Properties predicted by machine learning:

Within ML-r2SCAN+rVV10 with HSE06 band edges, Pnma LaRhO3(110) on P21/c La2Si2O7(011) is found to have a valence offset (film less substrate) of 1.61 eV.

Within ML-r2SCAN with HSE06's shift, a-Sb0.62Se0.2Te0.18 (remark: a learned potential made the glass; this method failed a lab check) is found to have a predicted Tauc gap of 0.40 eV.

zinc chromate (101) (Cmcm) was studied in ML-r2SCAN, where its adsorption energy of Cl by r2SCAN equals 1.15 eV.

Li2Ge2O5 (Pbcn) (at 300 K) was studied in ML-r2SCAN, where its isotopically pure lattice thermal conductivity equals 6.9 W/(m K).